# Surrogate-model predictions for real and hypothetical materials

crystal & functional & remark & predicted Tauc gap [eV] \\
\hline
YTiO$_{x}$N$_{y}$ glass (Y:Ti = 67:33, O:N = 23:77) & ML-r2SCAN with HSE06's shift & a learned potential made the glass; this method failed a lab check & 2.92 \\
Ge$_{0.21}$Sb$_{0.22}$Se$_{0.57}$ glass & ML-r2SCAN with HSE06's shift & a learned potential made the glass; this method failed a lab check & 1.23 \\